Machine-learning estimates, not calculations

1. diamond cubic Si (Fd-3m), nearest-neighbor pair of a Cu interstitial and a Cl atom at an interstitial site: estimated HSE06 (remark: shallow levels aren't counted) E_C − ε(+2/+1) 0.67 eV
2. CdTe, Br substituting Te and migrating via a Te vacancy in the +3 charge state, zinc-blende: surrogate r2SCAN energy barrier for diffusion (excluding formation) 1.12 eV
3. wurtzite GaN, F on N's site next to interstitial Li: surrogate HSE06 (remark: shallow levels aren't counted) +3/+1 thermodynamic level (from VBM) 1.96 eV
4. monoclinic HfO2, complex of aluminum in place of one hafnium atom and a vacant hafnium site: estimated HSE06 (remark: shallow levels aren't counted) 0/-1 thermodynamic level below the CBM 4.46 eV
5. 4H-SiC, Sr_Si-C_i complex: surrogate HSE06 fixed-charge binding energy for Sr_Si(0) + C_i(+1) → Sr_Si–C_i(+1) 2.46 eV
6. 2H-AlN, Mn on Al's site next to Sn on Al's site: surrogate HSE06 (remark: shallow levels aren't counted) position of the 0/-2 level above the VBM 4.93 eV
7. HfZrO4 (Pc), nearest-neighbour pair of substitutional I on the O site and Y occupying one Hf site, an ordered alloy: ML-HSE06 stabilization energy of the pair in I_O(+1) + Y_Hf(-1) → I_O–Y_Hf(0) 0.39 eV
8. α-Al2O3, Sn atom occupying an Al site beside Li on the Al site: ML-predicted HSE06 binding energy for E_F pinned at the valence band's top -0.23 eV